Machine-learning estimates, not calculations

| compound | functional | remark | work of separation [J/m^2] |
|---|---|---|---|
| Pnma Co2Si(100) on I4/mmm Ba4As2O(001) | ML-r2SCAN+rVV10 | this method failed a lab check: work of separation | 2.3 |
| VRh₃(111) on a ThSe₂(001) substrate | ML-r2SCAN+rVV10 | this method failed a lab check: work of separation | 2.05 |